Estimated by a model fitted to DFT

[surrogate HSE06] monoclinic HfO2, vacancy–Mn complex (Vac_Hf–Mn_i): binding energy (positive if they attract) (v_Hf(0) + Mn_i(+3) → v_Hf–Mn_i(+3)) = 4.37 eV
[ML-predicted HSE06] alpha-Al2O3, Te–Zr complex (TeO–ZrAl): binding energy (positive if they attract) (between neutral defects) = 0.56 eV
[ML-HSE06] HfZrO4 in Pc, Ta–Te complex (TaZr–TeO), compositionally ordered alloy: binding energy (positive if they attract) (between neutral defects) = 0.58 eV
[estimated HSE06] zinc-blende CdTe, Al–Mg complex (AlCd–MgCd): binding energy (positive if they attract) (Al_Cd(+1) + Mg_Cd(0) → Al_Cd–Mg_Cd(+1)) = 0.06 eV
[estimated HSE06] InGaZnO4 in P2/m, Zn–Zr complex (ZnGa–ZrGa), compositionally ordered alloy (remark: shallow levels aren't counted): transition level above valence band (+1/0) = 0.26 eV
[ML-HSE06] 4H-SiC, Si–Cl complex (Si_C–Cl_i): binding energy (positive if they attract) (Si_C(0) + Cl_i(-1) → Si_C–Cl_i(-1)) = 0.22 eV
[ML-predicted r²SCAN] anatase TiO2, P hopping between interstitial positions, q = -1: migration barrier = 1.48 eV
[ML-HSE06] zinc-blende SiGe in F-43m, I on Ge's site next to a vacancy of Ge, an ordered alloy (remark: shallow levels aren't counted): transition level above valence band (+1/0) = 0.55 eV
[surrogate HSE06] diamond-cubic C, Cr hopping between interstitial positions, q = +2: migration barrier = 2.39 eV
[ML-predicted r²SCAN] wurtzite AlN, vanadium hopping between interstitial positions, q = 0: migration barrier = 1.94 eV
[estimated HSE06] MgO in Fm-3m, F–Ni complex (F_i–Ni_i): binding energy (positive if they attract) (F_i(-1) + Ni_i(+2) → F_i–Ni_i(+1)) = 1.33 eV
[ML-r²SCAN] zinc-blende GaSb, Mn hopping between interstitial positions, q = 0: migration barrier = 0.35 eV
[surrogate HSE06] zinc-blende GaAs in F-43m, C on As's site next to Ge on Ga's site: binding energy (positive if they attract) (between neutral defects) = 1.69 eV
[surrogate HSE06] hexagonal GaN, Mo–Zn complex (MoGa–ZnGa) (remark: shallow levels aren't counted): transition level above valence band (+2/+1) = 1.24 eV
[surrogate HSE06] h-BN, O–W complex (ON–WB): binding energy (positive if they attract) (O_N(+1) + W_B(+1) → O_N–W_B(+2)) = -0.41 eV
[surrogate HSE06] diamond cubic Si in Fd-3m, Pt on Si's site next to interstitial N: binding energy (positive if they attract) (Fermi level at the valence band's top) = 0.87 eV
[ML-predicted r²SCAN] bixbyite Y2O3, Cl hopping between interstitial positions, q = -1: migration barrier = 1.54 eV
[ML-HSE06] diamond-cubic Ge in Fd-3m, Be–Cl complex (Be_Ge–Cl_i): binding energy (positive if they attract) (between neutral defects) = 1.84 eV
[ML-HSE06] tetragonal SrTiO3 in I4/mcm, Mn on Ti's site next to Sn on Ti's site: binding energy (positive if they attract) (Mn_Ti(0) + Sn_Ti(0) → Mn_Ti–Sn_Ti(0)) = -0.06 eV
[ML-predicted HSE06] beta-Ga2O3, F–W complex (FO–WGa) (remark: shallow levels aren't counted): transition level above valence band (+2/+1) = 2.98 eV
[ML-estimated HSE06] alpha-quartz SiO2 in P3221, F–N complex (F_O–N_i) (remark: shallow levels aren't counted): transition level above valence band (+2/+1) = 0.58 eV
[ML-predicted HSE06] rutile SnO2 in P42/mnm, Ta on Sn's site next to interstitial Be: binding energy (positive if they attract) (between neutral defects) = -0.47 eV
[ML-estimated HSE06] beta-Si3N4 in P63/m, Ca–P complex (CaSi–PSi) (remark: shallow levels aren't counted): transition level above valence band (+1/0) = 0.77 eV
[surrogate HSE06] sphalerite ZnTe, Ca–Fe complex (Ca_Zn–Fe_i) (remark: shallow levels aren't counted): transition level below conduction band (+1/0) = 1.3 eV
[ML-HSE06] ZB InP, vacancy–Li complex (Vac_In–Li_i): binding energy (positive if they attract) (Fermi level at mid-gap) = 1.4 eV
[estimated HSE06] Si2N2O in Cmc21, Ca–Y complex (CaSi–YSi): binding energy (positive if they attract) (between neutral defects) = 1.27 eV